# Properties predicted by machine learning for known or invented materials (not simulated directly)

Crystal; Symmetry; Theory; Result
orthorhombic TcOs₂Sb₆; Pnnm; ML-r2SCAN; intraband plasma frequency 1.87 eV
monoclinic Ca₅La₁₄Nd₂₁Si₇W₂₈; P2₁/c; ML-r2SCAN; intraband plasma frequency 1.43 eV
tetragonal InGa₁₈Sn₈Pt₁₀; I4/mmm; ML-r2SCAN; intraband plasma frequency 4.37 eV
TlPt7Rh4Au; Cm; ML-r2SCAN; intraband plasma frequency 3.72 eV
hexagonal Sr₅Zn₃; P6₃/mcm; ML-r2SCAN; intraband plasma frequency 2.28 eV
orthorhombic Pd₅Cu₂Sc; Pbam; ML-r2SCAN; r2SCAN plasma frequency 4.10 eV
Y2FeCoGe2C; Cm; ML-r2SCAN; intraband plasma frequency 2.06 eV
orthorhombic Zr₂W₃B₃; Cmcm; ML-r2SCAN; intraband plasma frequency 3.44 eV